WMn₂CaBa₄O₁₂ [R3m] | ML-r2SCAN+U and HSE06 | ε∞ 4.29